* Ni3AuSi6 (R-3m, #166), Si and Au on each other's sites, charge: 0: ML-r2SCAN meta-GGA energy to exchange two nearby atoms 1.70 eV
* CaMg2Bi2(10-11) (P-3m1) deposited on rubidium oxide (111) (Fm-3m): ML-r2SCAN+rVV10 (remark: this method failed a lab check) work of separation 0.59 J/m²
* Hf6Sn2Ge (P-62m, #189): ML-r2SCAN meta-GGA predicted band gap 0.00 eV
* TaO1.52N0.65/germanium heterojunction: ML-r2SCAN with hybrid band edges (remark: a learned potential made the glass; this method failed a lab check) electron barrier 1.10 eV
* iridium oxide (100) (rutile type) covered by zirconium(0001): ML-r2SCAN+rVV10 (remark: this method failed a lab check) work of separation 6.26 J/m²
* amorphous Si51Al49 oxynitride with 5% N: ML-r2SCAN+rVV10 (remark: a learned potential made the glass) Young's modulus 103 GPa
* Re3V on top of zirconia, with 7 O/nm² at the interface: ML-r2SCAN meta-GGA (remark: a learned potential made the glass) unrelaxed work of separation 2.94 J/m²
* Tl8Co3BiO12F12 (C2/c, #15): ML-HSE06 hybrid DFT predicted band gap 1.48 eV
* tin dioxide (110) (rutile type) covered by indium(101): ML-r2SCAN+rVV10 (remark: this method failed a lab check) work of separation 1.33 J/m²
* Mg2Si2AsP3 (C2, #5), Li replacing Mg (Li(Mg)), growth conditions giving the lowest defect formation energy: ML-r2SCAN with HSE06 band edges (remark: further charges may be stable) formation energy with Fermi level in mid gap 0.72 eV
* yttrium orthoaluminate (100) (orthorhombic perovskite type) covered by cerium(111): ML-r2SCAN+rVV10 (remark: this method failed a lab check) work of separation 1.73 J/m²
* a-Ge0.38Se0.32Te0.3: ML-r2SCAN+rVV10 (remark: a learned potential made the glass) formation energy -0.06 eV/atom
* K2GeSe2S (C2/m): ML-r2SCAN meta-GGA electronic permittivity by r2SCAN 3.87
* AlSe (I4/mmm), neutral Al vacancy, Al-rich: ML-r2SCAN meta-GGA defect formation energy 0.46 eV
* AgV2S4 (C2/m, #12): ML-r2SCAN meta-GGA predicted band gap 0.00 eV
* gallium phosphate (01−12) (berlinite type) covered by indium(101): ML-r2SCAN+rVV10 (remark: this method failed a lab check) work of separation 0.54 J/m²